LuTaTl2Cr2O11 (space group R-3m); ML-r2SCAN; electron band mass 2.3 mₑ
Ba₂ZrS₄ (space group Pbam); ML-r2SCAN+rVV10; electron band mass 0.7 mₑ
Er3AlS6 (space group Cmc21); ML-r2SCAN; electron band mass 0.9 mₑ
Sr₂LaAgSe₄ (space group P2/m); ML-r2SCAN+rVV10; electron band mass 0.5 mₑ
La8Cr3Co3NiPbO24 (space group C2/c); ML-r2SCAN+U; electron band mass 2.5 mₑ
GeBN₂Cl (space group Pca2₁); ML-r2SCAN+rVV10; electron band mass 0.6 mₑ
ZnAlO₃ (space group C2/c); ML-r2SCAN+U; electron band mass 1.8 mₑ
åkermanite-type Sr₂CoSi₂O₇; ML-r2SCAN+U+rVV10; electron band mass 0.5 mₑ